Estimates only: a machine-learned model predicted what each named method would give, and no value below is a calculation or measurement. Some random noise has been added.

Our surrogate r2SCAN estimate of the interfacial segregation energy (energy at the preferred interface site, taking the semiconductor interior as zero) for an interstitial Cu atom sitting between the Mo3Ge film and the Si(110) surface (remark: an idealized interface) is -1.87 eV.
The entry for Sb at a site normally held by Si at the plane of contact between ScNiSi and Si(001) (remark: an idealized interface) records the surrogate r2SCAN solute segregation energy (energy with the dopant at its preferred interface site less that with it in the semiconductor) as -0.9 eV.
At the surrogate r2SCAN level, the segregation energy (minimum dopant energy over interface sites minus its energy within the semiconductor) for substitutional In on the Si site in the interfacial region of V3Pd/Si(110) (remark: an idealized interface) is -1.87 eV.
Density functional theory with surrogate r2SCAN puts the best-site segregation energy (interface minus semiconductor interior) for the ZrW2 (relaxed from COD 1540828)/Si(111) heterointerface hosting an extra Li atom between lattice sites (remark: an idealized interface) at -0.2 eV.
Within surrogate r2SCAN, the segregation energy per dopant atom for Ba on Si(001) with the C_Si substitutional defect at the interface (remark: an idealized interface) comes to -0.2 eV.
Note that the surrogate r2SCAN minimum segregation energy (interface minus semiconductor interior, at the most favourable site) for an extra Mn atom between lattice sites at the interface between Eu and SiGe(001) (remark: an idealized interface) is -1.93 eV.
Property: segregation energy per atom (most stable interface position minus a position inside the semiconductor); system: interstitial Mo at the Ge(110) face beneath a layer of V (remark: an idealized interface); surrogate r2SCAN value: -3.50 eV.
The surrogate r2SCAN number for the segregation energy (final minus initial energy as the dopant leaves the semiconductor interior for the best interface site) of a substitutional In atom at the plane of contact between ScCu and Si(001) (remark: an idealized interface) is -1.2 eV.
Note on Bi on the Si sublattice located at the Si(001)/Ti3Cu4 (relaxed from COD 1525233) boundary (remark: an idealized interface): dopant segregation energy with surrogate r2SCAN is -0.7 eV.
For a system consisting of the amorphous SiO2/Ge(001) heterointerface hosting interstitial Ag (remark: an idealized interface; a learned potential made the glass), the surrogate r2SCAN dopant segregation energy (positive if the dopant prefers the semiconductor interior to every interface site) is about -1.3 eV.
The predicted interface segregation energy (referenced to the dopant inside the semiconductor, negative if the best interface site attracts it) for an interstitial Mn atom at an interface site in the Mo3Ga/Si(001) stack (remark: an idealized interface), using surrogate r2SCAN, is -2.8 eV.
In the surrogate r2SCAN description of the Mo interstitial at the Si(111) face beneath a layer of Lu (remark: an idealized interface), the segregation energy per atom (most stable interface position minus a position inside the semiconductor) is about -3.6 eV.
In surrogate r2SCAN, the segregation energy (negative when the best interface site is more stable than a site inside the semiconductor) associated with a single Ru interstitial in the interfacial region of Ti/Ge(110) (remark: an idealized interface) is about -2.4 eV.
Our surrogate r2SCAN estimate of the interface segregation energy (referenced to the dopant inside the semiconductor, negative if the best interface site attracts it) for the Pd2Si/Ge(111) interface with the Zr interstitial (remark: an idealized interface) is about -2.77 eV.
The surrogate r2SCAN number for the interface segregation energy (lowest-energy interface site minus semiconductor bulk site) of Sb at a site normally held by Si at the interface of Si(110) with an overlayer of IrGa (relaxed from COD 1523837) (remark: an idealized interface) is -1.14 eV.
At the surrogate r2SCAN level, the minimum segregation energy (interface minus semiconductor interior, at the most favourable site) for an extra Ni atom between lattice sites at the interface between Mo and Ge(001) (remark: an idealized interface) is -1.81 eV.
We consider a single Pt interstitial at the interface between Hf5Ge3 (Mn5Si3 type) and SiGe(001) (remark: an idealized interface), for which the surrogate r2SCAN best-site segregation energy (interface minus semiconductor interior) is about -2.4 eV.
Question: For an interstitial Cl atom at the interface of SiGe(001) with an overlayer of Eu (bcc) (remark: an idealized interface), what is the interface segregation energy in surrogate r2SCAN? Answer: -7.32 eV.
